At the ML-r2SCAN with HSE06 band edges level, a vanadium substitutional on Zn in W$_{2}$Zn$_{2}$SrBa$_{3}$O$_{12}$ (space group No. 160) (at the chemical potential limit most favorable to the defect) (remark: further charges may be stable) shows a formation energy with Fermi level in mid gap of -1.77 eV.
According to ML-r2SCAN+rVV10, Zn$_{4}$LaAs$_{2}$AtSe$_{2}$ (space group No. 156) has a formation energy of -0.83 eV per atom.
According to ML-r2SCAN+rVV10, amorphous Bi$_{21.6}$Sr$_{10.1}$Zn$_{5.9}$Hf$_{4.7}$O$_{57.7}$ (remark: a learned potential made the glass) has a Young's modulus of 49.2 GPa.
At the ML-r2SCAN level, the dilute limit of Si doping in fcc gold shows a heat of solution from its element of 0.98 eV.
According to ML-HSE06, a (001)-oriented tetragonal zirconium dioxide surface (from the bulk band edges) has an ionization energy of 9.03 eV.
According to ML-r2SCAN, Mg3Ni2Cu (space group Cmmm) has a bulk modulus of 89 GPa.
At the ML-r2SCAN level, Y3NiZn3 (space group C2/m) shows a plasma frequency of 2.82 eV.
At the ML-r2SCAN level, CsAsO$_{3}$ (space group No. 114) (temperature: 300) shows a mean lattice thermal conductivity with one isotope of each element at 300 K by the Boltzmann equation in r2SCAN of 0.56 W/(m K).
At the ML-r2SCAN level, an AuCa electrode on a-HfO$_{2}$, with 7 O/nm² at the interface (remark: a learned potential made the glass; this method failed a lab check) shows an effective work function of 3.94 eV.
According to ML-HSE06 + SOC, the In$_{0.125}$Al$_{0.875}$As$_{0.625}$Sb$_{0.375}$/In$_{0.0625}$Al$_{0.125}$Ga$_{0.8125}$As heterojunction on a (001) GaSb substrate (remark: this method failed a lab check) has a hole barrier from the first layer into the second of -0.23 eV.
At the ML-r2SCAN level, a (111)-oriented AuPd$_{5}$Mg$_{2}$ surface (space group No. 55) shows a work function of 4.49 eV.
At the ML-r2SCAN+rVV10 with HSE06 band edges level, the V$_\text{Ag}$ defect in In$_{2}$AgLiTe$_{4}$ (space group No. 17) (at the chemical potential limit most favorable to the defect) (remark: further charges may be stable) shows a formation energy with Fermi level in mid gap of 0.20 eV.
According to ML-RPBE, a (21-31)-oriented SnMg$_{7}$As$_{13}$ surface (space group No. 146) has an adsorption energy of HCOO by RPBE of -1.60 eV.
According to ML-r2SCAN+rVV10, B$_{12}$H$_{20}$ (space group No. 2) has a hole mass of 3.8 m_e.
At the ML-r2SCAN level, Al$_{3}$Si$_{2}$As$_{3}$ (space group No. 31) shows an electronic permittivity by r2SCAN of 9.4.
At the ML-r2SCAN level, the (01-12) surface of Ti2TaGe2C2 (space group P-3m1) shows a work function of 4.00 eV.
At the ML-r2SCAN+rVV10 level, amorphous Si$_{29.9}$La$_{6}$B$_{4}$O$_{30.6}$N$_{29.4}$ (remark: a learned potential made the glass) shows a Young's modulus of 121 GPa.
According to ML-r2SCAN, ScIr/InP(110) has an interface energy of 0.30 J/m².
According to ML-RPBE, a (102)-oriented Ga$_{2}$CuCo surface (space group No. 123) has an adsorption energy of N by RPBE of 0.68 eV.
At the ML-r2SCAN level, a Ni$_{3}$Bi electrode on a-Al$_{2}$O$_{3}$ (remark: a learned potential made the glass; this method failed a lab check) shows an effective work function of 4.22 eV.
According to ML-r2SCAN with HSE06 band edges, MgPd/c-BN(001) (remark: this method failed a lab check) has an electron barrier of 3.08 eV.
According to an ML model of a dielectric-dependent hybrid + SOC, the β-Al$_{0.75}$In$_{0.5}$Ga$_{0.75}$O$_{3}$/β-Al$_{1.25}$In$_{0.25}$Ga$_{0.5}$O$_{3}$ heterojunction on a (010) β-Al$_{0.5}$In$_{0.25}$Ga$_{1.25}$O$_{3}$ substrate (remark: this method failed a lab check) has an electron barrier from the first layer into the second of 0.77 eV.
At the ML-r2SCAN level, a (102)-oriented Cd$_{2}$HgPt$_{3}$ surface (space group No. 82) shows an adsorption energy of NH3 by r2SCAN of -0.79 eV.
At the ML-r2SCAN level, Ir3Sb on amorphous ZrO2 (remark: a learned potential made the glass; this method failed a lab check) shows an effective work function of 4.75 eV.